amorphous Si61Al25Ti14 oxide | ML-HSE06 hybrid DFT (remark: a learned potential made the glass) | estimated bandgap with tail states 4.5 eV
amorphous Si$_{0.67}$Y$_{0.26}$La$_{0.07}$O$_{1.835}$ | ML-HSE06 hybrid DFT (remark: a learned potential made the glass) | estimated bandgap with tail states 5.8 eV
amorphous Si$_{0.49}$La$_{0.3}$Ti$_{0.21}$O$_{1.85}$ | ML-r2SCAN meta-GGA (remark: a learned potential made the glass) | estimated bandgap with tail states 3.5 eV
amorphous Si$_{0.4}$Al$_{0.4}$Ti$_{0.2}$O$_{1.8}$ | ML-r2SCAN meta-GGA (remark: a learned potential made the glass) | estimated bandgap with tail states 3.1 eV
amorphous Ge$_{12}$Sb$_{19}$Te$_{69}$ | ML-r2SCAN+D3 (remark: a learned potential made the glass) | estimated band gap E$_{g}$ excluding band-tail states 0.9 eV
amorphous Si$_{0.73}$Sr$_{0.27}$O$_{x}$N$_{y}$ (N/(N+O) = 0.28) | ML-r2SCAN meta-GGA (remark: a learned potential made the glass) | estimated bandgap with tail states 3.4 eV
amorphous Sr46Al33Se21 oxide | ML-HSE06 hybrid DFT (remark: a learned potential made the glass) | estimated bandgap with tail states 4.7 eV
amorphous Sc42Sb32Al26 oxynitride with 35% N | ML-r2SCAN meta-GGA (remark: a learned potential made the glass) | estimated bandgap with tail states 2.5 eV
amorphous Ga$_{6}$Ge$_{33}$Se$_{7}$Si$_{8}$Te$_{46}$ | ML-HSE06 hybrid DFT (remark: a learned potential made the glass) | estimated band gap E$_{g}$ excluding band-tail states 1.4 eV
amorphous Ge20Si7As6Te58Se9 | ML-r2SCAN+D3 (remark: a learned potential made the glass) | estimated band gap E$_{g}$ excluding band-tail states 1.1 eV
amorphous Sr46Si36Ta18 oxide | ML-HSE06 hybrid DFT (remark: a learned potential made the glass) | estimated bandgap with tail states 5.2 eV
amorphous Si$_{0.85}$La$_{0.15}$O$_{1.925}$ | ML-r2SCAN meta-GGA (remark: a learned potential made the glass) | estimated bandgap with tail states 4.6 eV
amorphous Si80Mg17Sr3 oxide | ML-HSE06 hybrid DFT (remark: a learned potential made the glass) | estimated bandgap with tail states 5.6 eV
amorphous Al$_{0.53}$Ti$_{0.28}$Si$_{0.19}$O$_{1.735}$ | ML-r2SCAN meta-GGA (remark: a learned potential made the glass) | estimated bandgap with tail states 3.1 eV
amorphous Si$_{0.53}$Sc$_{0.34}$Mg$_{0.13}$O$_{1.7}$ | ML-HSE06 hybrid DFT (remark: a learned potential made the glass) | estimated bandgap with tail states 5.6 eV
amorphous Ge80Al20 oxynitride with 19% N | ML-r2SCAN meta-GGA (remark: a learned potential made the glass) | estimated bandgap with tail states 2.9 eV